Surrogate-model predictions

ML-estimated HSE06 run on alpha-aluminum oxide (space group #167), Be–Li defect pair (Be(Al)–Li(Al)) finished: Eb for (Be(Al)–Li(Al))^2+ formed from Be(Al)^+ + Li(Al)^+ (energy released on pairing) = 0.53 eV
surrogate HSE06 run on zinc-blende SiGe (space group F-43m), Ga on Si's site next to Pd on Ge's site, an ordered alloy (remark: shallow levels aren't counted) finished: trap level Et − Ev (−/2−) = 1 eV
surrogate HSE06 run on InP (indium phosphide), P–W defect pair (P(In)–W(In)) finished: Eb for neutral pair from neutral constituents (energy released on pairing) = 0.64 eV
ML-estimated HSE06 run on GaSb (gallium antimonide), Cl–vacancy defect pair (Cl(Sb)–V(Sb)) finished: Eb for (Cl(Sb)–V(Sb))^+ formed from Cl(Sb)^2+ + V(Sb)^- (energy released on pairing) = 0.98 eV
ML-HSE06 run on Si (silicon), As–Cr defect pair (As(Si)–Cr(i)) finished: Eb for (As(Si)–Cr(i))^2+ formed from As(Si)^+ + Cr(i)^+ (energy released on pairing) = -0.41 eV
ML-estimated HSE06 run on ferroelectric orthorhombic hafnia, P–H defect pair (P(Hf)–H(i)) (remark: shallow levels aren't counted) finished: trap level Et − Ev (2+/0) = 3.41 eV
ML-predicted HSE06 run on GaN (gallium nitride), P–S defect pair (P(Ga)–S(N)) (remark: shallow levels aren't counted) finished: trap level Et − Ev (3+/+) = 1.91 eV
ML-estimated r²SCAN run on Ag (space group Fm-3m), Pt migration by the vacancy mechanism, fcc, on Ag's site, paired with a vacancy of Ag finished: migration barrier = 0.89 eV
ML-predicted HSE06 run on ZnO (zinc oxide), Ga–P defect pair (Ga(Zn)–P(O)) finished: Eb for (Ga(Zn)–P(O))^0 formed from Ga(Zn)^+ + P(O)^- (energy released on pairing) = 0.87 eV
ML-HSE06 run on A-type lanthana, In–vacancy defect pair (In(La)–V(O)) finished: Eb for neutral pair from neutral constituents (energy released on pairing) = 0.77 eV
ML-predicted HSE06 run on HfSiO4 (space group I41/amd), Ge migration by the interstitial mechanism, zircon-type, charge -2 finished: migration barrier = 0.8 eV
estimated HSE06 run on alpha-quartz silica (space group #154), Cd–Si defect pair (Cd(Si)–Si(O)) (remark: shallow levels aren't counted) finished: trap level Et − Ev (2−/4−) = 6.81 eV
ML-predicted HSE06 run on bixbyite In2O3 (space group Ia-3), Mo on In's site next to Sc on In's site finished: Eb for Fermi level at the host's own trapped hole's level (energy released on pairing) = -0.07 eV
estimated HSE06 run on zinc-blende GaAs (space group F-43m), interstitial Cl next to interstitial Ga (remark: shallow levels aren't counted) finished: trap level Et − Ev (2+/0) = 0.67 eV
ML-HSE06 run on β-gallium(III) oxide (space group #12), Te–C defect pair (Te(O)–C(i)) finished: Eb for (Te(O)–C(i))^6+ formed from Te(O)^4+ + C(i)^2+ (energy released on pairing) = -1.62 eV
estimated r²SCAN run on Ta (space group Im-3m), B migration by the vacancy mechanism, bcc, on Ta's site, paired with a vacancy of Ta finished: migration barrier = 1.32 eV